According to ML-HSE06 + spin-orbit coupling, In0.6875Ga0.3125P/GaSb on GaAs0.8125P0.1875(001) (remark: this method failed a lab check) has a hole barrier from the first layer into the second of -1.49 eV.
At the ML-DFT (r2SCAN) level, the Hf$_2$Si/AlGaN$_2$(0001) interface shows an interface energy of -0.63 J/m².